Estimated by a model fitted to DFT

Task: estimate the ML-predicted HSE06 hybrid DFT result for Na on Y's site next to Na on Y's site in cubic Y2O3 (Ia-3).
Answer: pair binding energy ((Na_{Y}-Na_{Y}) (q = -2) from Na_{Y} (q = -1) + Na_{Y} (q = -1), positive if bound) 0.7 eV